ML-DFT (r2SCAN) predicts that the (210) surface of CdRbF3 (space group Pm-3m) (from the bulk band edges) has an ionization energy of 6.28 eV.
ML-r2SCAN+rVV10 predicts that the (01-12) surface of BiHg4Al4Te4As3 (space group R-3) (from the bulk band edges) has an ionization energy of 5.03 eV.
ML-hybrid DFT (HSE06) gives the (010) surface of RuAsTe (space group P21/c) (from the bulk band edges) an ionization energy of 5.42 eV.
ML-r2SCAN+U gives the (101) surface of Ni3As2O8 (space group P2_1/c) (from the bulk band edges) an ionization energy of 7.90 eV.
ML-r2SCAN+rVV10 gives the (10-1) surface of Sc3In4AgSeS13 (space group P21) (from the bulk band edges) an ionization energy of 5.98 eV.
ML-hybrid DFT (HSE06) predicts that the (112) surface of TaFeO4 (space group Cmcm) (from the bulk band edges) has an ionization energy of 8.49 eV.
ML-r2SCAN+rVV10 gives the (100) surface of BeGe2P2 (space group I4_1/amd) (from the bulk band edges) an ionization energy of 5.07 eV.
ML-hybrid DFT (HSE06) predicts that the (230) surface of Sn2Ni2NbY (space group Pmn2_1) (from the bulk band edges) has an ionization energy of 4.29 eV.
ML-r2SCAN+rVV10 predicts that the (010) surface of Hg2Zn3Mg3Se8 (space group Fdd2) (from the bulk band edges) has an ionization energy of 6.13 eV.
ML-DFT (r2SCAN) predicts that the (001) surface of Ba3CaAs2O9 (space group C2/c) (from the bulk band edges) has an ionization energy of 4.97 eV.
ML-hybrid DFT (HSE06) gives the (0001) surface of Ti7ZrCd8O24 (space group R3) (from the bulk band edges) an ionization energy of 6.77 eV.
ML-DFT (r2SCAN) predicts that the (011) surface of CsAsO3 (space group P2_12_12_1) (from the bulk band edges) has an ionization energy of 6.43 eV.